{"formula": "Ra2Ti2BiO8", "sg": "Cc, no. 9", "xc": "ML-DFT-r2SCAN", "mean electron mass [electron masses]": 1.87}
{"formula": "NiSc2F8", "sg": "C2, no. 5", "xc": "ML-r2SCAN+U+rVV10", "mean electron mass [electron masses]": 21.2}
{"formula": "Ba2As6O11", "sg": "P1, no. 1", "xc": "ML-DFT-r2SCAN", "mean electron mass [electron masses]": 3.0}
{"formula": "Sr6AsP2N", "sg": "P21/c, no. 14", "xc": "ML-r2SCAN+rVV10", "mean electron mass [electron masses]": 0.245}
{"formula": "Ge13H13AgN4O3S", "sg": "P-1, no. 2", "xc": "ML-r2SCAN+rVV10", "mean electron mass [electron masses]": 1.32}
{"formula": "AgIrF6", "sg": "C2/m, no. 12", "xc": "ML-DFT-r2SCAN", "mean electron mass [electron masses]": 11.2}
{"formula": "K2Ge3PdCl3F7", "sg": "P213, no. 198", "xc": "ML-r2SCAN+rVV10", "mean electron mass [electron masses]": 19.0}
{"formula": "C2H6N2S", "sg": "P-1, no. 2", "xc": "ML-r2SCAN+rVV10", "mean electron mass [electron masses]": 2.70}
{"formula": "BeCl2·4H2O", "sg": "P21/c, no. 14", "xc": "ML-r2SCAN+rVV10", "mean electron mass [electron masses]": 0.48}
{"formula": "BaPbSb2(PO4)4(P2O7)", "sg": "P3, no. 143", "xc": "ML-r2SCAN+rVV10", "mean electron mass [electron masses]": 1.20}
{"formula": "YSc3Se6", "sg": "P21/m", "xc": "ML-r2SCAN+rVV10", "mean electron mass [electron masses]": 0.78}
{"formula": "Ca2EuTl2I8", "sg": "P1, no. 1", "xc": "ML-r2SCAN+rVV10", "mean electron mass [electron masses]": 0.93}
{"formula": "IrSbXeF12", "sg": "Cc, no. 9", "xc": "ML-r2SCAN+rVV10", "mean electron mass [electron masses]": 33}
{"formula": "LaScTeMo2O12", "sg": "P1, no. 1", "xc": "ML-DFT-r2SCAN", "mean electron mass [electron masses]": 3.5}
{"formula": "Li7NbGa2Mo4O20", "sg": "P-1, no. 2", "xc": "ML-DFT-r2SCAN", "mean electron mass [electron masses]": 4.8}
{"formula": "barium hexatitanate (BaTi6O13)", "sg": "P-1, no. 2", "xc": "ML-DFT-r2SCAN", "mean electron mass [electron masses]": 6.4}
{"formula": "NaPr2ThGaTe2S5", "sg": "I4/mcm, no. 140", "xc": "ML-r2SCAN+rVV10", "mean electron mass [electron masses]": 0.70}
{"formula": "Na2ThBr6", "sg": "Cc, no. 9", "xc": "ML-r2SCAN+rVV10", "mean electron mass [electron masses]": 28}
{"formula": "bismuth metasilicate (Bi2SiO5)", "sg": "R3, no. 146", "xc": "ML-DFT-r2SCAN", "mean electron mass [electron masses]": 0.99}
{"formula": "Cd3Te2Se", "sg": "Cmm2", "xc": "ML-r2SCAN+rVV10", "mean electron mass [electron masses]": 0.105}
{"formula": "H12Pd3C28Se2N4F8", "sg": "P21, no. 4", "xc": "ML-r2SCAN+rVV10", "mean electron mass [electron masses]": 3.9}
{"formula": "CuTcF6", "sg": "R-3m, no. 166", "xc": "ML-DFT-r2SCAN", "mean electron mass [electron masses]": 3.3}
{"formula": "KLaNb4O12", "sg": "Pmc21, no. 26", "xc": "ML-DFT-r2SCAN", "mean electron mass [electron masses]": 0.94}
{"formula": "Ca4H6O", "sg": "P42/nmc", "xc": "ML-DFT-r2SCAN", "mean electron mass [electron masses]": 1.11}
{"formula": "Li2Co3V2O8(OH)2", "sg": "C2/m, no. 12", "xc": "ML-r2SCAN+U", "mean electron mass [electron masses]": 11.5}
{"formula": "AgMgGaSe3", "sg": "C2221, no. 20", "xc": "ML-r2SCAN+rVV10", "mean electron mass [electron masses]": 0.169}
{"formula": "Eu4ZnPb2S2F10", "sg": "I4/mmm, no. 139", "xc": "ML-DFT-r2SCAN", "mean electron mass [electron masses]": 0.56}
{"formula": "Y2AlGeSbTe7", "sg": "P-3m1, no. 164", "xc": "ML-r2SCAN+rVV10", "mean electron mass [electron masses]": 0.44}
{"formula": "Li3RhH6", "sg": "Pnma, no. 62", "xc": "ML-DFT-r2SCAN", "mean electron mass [electron masses]": 0.62}
{"formula": "CoThCl6", "sg": "C2/c, no. 15", "xc": "ML-r2SCAN+U+rVV10", "mean electron mass [electron masses]": 31}
{"formula": "K2HTiO4·6H2O", "sg": "Cc, no. 9", "xc": "ML-DFT-r2SCAN", "mean electron mass [electron masses]": 19.8}
{"formula": "Na2Ti2MnNiO7", "sg": "R3m, no. 160", "xc": "ML-r2SCAN+U", "mean electron mass [electron masses]": 2.61}